Within ML-r2SCAN + spin-orbit coupling, K4V2O7 (space group C2/m) is found to have a spin splitting ΔCB of 0.0 meV.

Within ML-r2SCAN + spin-orbit coupling, Ba3SrCd4O8 (space group R-3m) is found to have a spin splitting ΔCB of 0.0 meV.

Tl5Se2Br (space group I4/mcm) was studied in ML-r2SCAN + spin-orbit coupling, where its spin splitting ΔCB equals 0.0 meV.

K3Tl2I5 (space group No. 12) was studied in ML-r2SCAN + spin-orbit coupling, where its spin splitting ΔCB equals 0.0 meV.

Al6Hg6SbAuSe16 (space group No. 122) was studied in ML-r2SCAN + spin-orbit coupling, where its spin splitting ΔCB equals 0.0 meV.

CuLiCl3 (space group No. 12) was studied in ML-r2SCAN + spin-orbit coupling, where its spin splitting ΔCB equals 0.0 meV.

Ba4As2IBr (space group P2/m) was studied in ML-r2SCAN + spin-orbit coupling, where its spin splitting ΔCB equals 0.0 meV.

Li3CsI4 (space group No. 6) was studied in ML-r2SCAN + spin-orbit coupling, where its spin splitting ΔCB equals 0.0 meV.